Properties predicted by machine learning:

Compound & Symmetry & Functional & Predicted band gap [eV] \\
\hline
monoclinic Ba₁₂Co₇O₂₄Sc & C2 & ML-hybrid DFT (HSE06) & 2.8 \\